The following values are all machine-learning estimates of the named functional's results, rather than calculations or measurements. Some random noise has been added.

Question: For a vacancy with two Si and two Sb on neighbouring lattice sites in diamond-cubic Ge (Fd-3m), what is the total neutral-cluster binding energy in surrogate hybrid DFT (HSE06)? Answer: 3.09 eV.
Note that the surrogate hybrid DFT (HSE06) binding energy Eb (neutral pair from neutral constituents, > 0 is attractive) for an O–Bi defect pair (O_i–Bi_Si) in diamond cubic Si (Fd-3m, no. 227) is about 0.86 eV.
We report the surrogate hybrid DFT (HSE06) binding energy (positive if they attract) (between neutral defects) for F at a substitutional site paired with Na at a substitutional site in elemental silicon (Si) as 3.6 eV.
With the surrogate hybrid DFT (HSE06) functional, the vacancy-dopant cluster binding energy (amount by which the neutral cluster lies below all its isolated neutral parts) for the dopant-decorated vacancy GeB3V in diamond cubic Si (Fd-3m) works out to about 2.3 eV.
Going by surrogate hybrid DFT (HSE06), the binding energy (neutral defects, isolated defects minus complex) for Al on Ge's site next to Na on Ge's site in diamond-cubic Ge (Fd-3m) should be about 0.63 eV.
Applied to a single AsIn3V defect in Si, surrogate hybrid DFT (HSE06) gives the total complex binding energy (summed formation energies of the neutral constituents minus that of the neutral cluster) as 6.49 eV.
Question: For a dopant-vacancy complex of composition AsSbV in silicon (Si) (remark: all defects neutral), what is the total binding energy in surrogate hybrid DFT (HSE06)? Answer: 3.51 eV.
In the surrogate hybrid DFT (HSE06) description of diamond cubic Si containing an extra nickel atom between lattice sites attached to a dopant-vacancy complex of composition N2V, the interstitial binding energy (relative to the existing neutral cluster and a distant neutral interstitial, positive if bound) is about 2.0 eV.
Modelling the BSn2V complex in germanium (Ge) with surrogate hybrid DFT (HSE06), one finds that the total binding energy (energy released on assembling the neutral cluster from isolated neutral defects) is 1.20 eV.
Estimated Eb for neutral defects (energy released on pairing) for the C-W pair (C_{Ge}–W_{Si}) in zinc-blende SiGe (F-43m, no. 216, ordered mixed crystal) (surrogate hybrid DFT (HSE06)): 1.2 eV.
For substitutional nitrogen paired with substitutional vanadium in silicon-I, we find the surrogate hybrid DFT (HSE06) E_bind (neutral defects, positive means attraction) to be 2.0 eV.
The surrogate hybrid DFT (HSE06) pairing energy (energy cost of separating the pair) for neutral defects for the molybdenum-ruthenium pair (Mo_i–Ru_i) in Ge is 1.0 eV.
